# Machine-learning estimates for possibly hypothetical materials (not first-principles results)

DyOsB4 (Pbam), B–Os antisite pair, charge: 0
functional: ML-DFT-r2SCAN
formation energy of a close antisite pair: 4.28 eV